Estimates for ideal, clean interfaces

Calculations on NbB(010) [Cmcm] on top of ZnF2(110) [P4_2/mnm] with ML-predicted r2SCAN+rVV10 (remark: this method failed a lab check: work of separation) yield a work of interfacial separation of 2.04 J/m^2.

Calculations on Im-3m Cs(110) on Cmcm Pd3Te2(110) with ML-predicted r2SCAN+rVV10 yield a work of interfacial separation of 1.29 J/m^2.

With ML-predicted r2SCAN+rVV10, we obtain for Ta2Se3(10-1) [P2_1/m] on top of SnO2(110) [P4_2/mnm] (remark: this method failed a lab check: work of separation) a work of interfacial separation of 0.62 J/m^2.

With ML-predicted r2SCAN+rVV10, we obtain for CuAl2(101) [I4/mcm] on top of WC(10-11) [P-6m2] a work of interfacial separation of 3.52 J/m^2.

Calculations on BaTiO3(100) [Amm2] on top of MgSb2O6(100) [P4_2/mnm] with ML-predicted r2SCAN+rVV10 yield a work of interfacial separation of 0.8 J/m^2.

With ML-predicted r2SCAN+rVV10, we obtain for P63/mcm Sc5Ge3(10-11) on P63/mmc Sm(0001) a work of interfacial separation of 2.23 J/m^2.

With ML-predicted r2SCAN+rVV10, we obtain for Re(0001) [P6_3/mmc] on top of Cu2HgSiS4(010) [Pmn2_1] (remark: this method failed a lab check: work of separation) a work of interfacial separation of 1.85 J/m^2.

Calculations on PtCoO2(0001) [R-3m] on top of Cu2SnTe3(010) [Imm2] with ML-predicted r2SCAN+rVV10 yield a work of interfacial separation of 3.01 J/m^2.

With ML-predicted r2SCAN+rVV10, we obtain for BiOF(001) [P4/nmm] on top of NdOBr(001) [P4/nmm] a work of interfacial separation of 0.29 J/m^2.

With ML-predicted r2SCAN+rVV10, we obtain for WTe2(001) [Pmn2_1] on top of Ag(100) [Fm-3m] a work of interfacial separation of 0.85 J/m^2.

Calculations on K(110) on YAlO3(100) (orthorhombic perovskite structure) with ML-predicted r2SCAN+rVV10 (remark: this method failed a lab check: a work of adhesion's change between two substrates) yield a work of separation (WoS) of 0.57 J/m^2.

Calculations on the Ba(110)–ε-TaN-structured TaN(10−11) interface with ML-predicted r2SCAN+rVV10 (remark: this method has passed no lab check, and failed one on pairs that react) yield a work of separation (WoS) of 1.93 J/m^2.